Output of a DFT surrogate for real and hypothetical materials:

## tetragonal K5TbW4O16 in I4_1/a
ML-r²SCAN results
effective mass of holes in the a–b plane: 15.7 m0

## Ba3Cs2Fe2O5S2 in I4/mmm
ML-r²SCAN results
effective mass of holes in the a–b plane: 1.23 m0

## rhombohedral CuCo2Fe3(MoO4)6 in R3
ML-r2SCAN+U results
effective mass of holes in the a–b plane: 23.3 m0

## rhombohedral CsNiAsO4 in R-3
ML-r2SCAN+U results
effective mass of holes in the a–b plane: 8.4 m0

## TlZnF3 in P63/mmc
ML-r²SCAN results
effective mass of holes in the a–b plane: 2.03 m0

## rhombohedral RbLi2YCl6 in R3
ML-r2SCAN+rVV10 results
effective mass of holes in the a–b plane: 8.2 m0

## tetragonal K2NiF4 (potassium tetrafluoronickelate(II)) in I4/mmm
ML-r2SCAN+U results
effective mass of holes in the a–b plane: 14.4 m0

## tetragonal V2SF4 in P4/nmm
ML-r²SCAN results
effective mass of holes in the a–b plane: 4.0 m0